Machine-learning estimates for real and hypothetical materials.

Q: What does ML-r2SCAN meta-GGA give for the (100) face of NbRhPt4 (space group C2/m)?
A: The surface energy σ is 2.11 J m-2.

Q: What does ML-r2SCAN meta-GGA give for Gd3Zr6AgHg3O10 (space group P-31m)?
A: The shear modulus G is 45.6 GPa.

Task: estimate the ML-r2SCAN meta-GGA result for the (011) face of BaBiO(AsO4) (space group P-1).
Answer: surface energy σ 0.42 J m-2

Q: What does ML-HSE06 hybrid DFT give for RbCdBe3F9 (space group P-6c2)?
A: The electronic contribution to the dielectric constant is 1.89.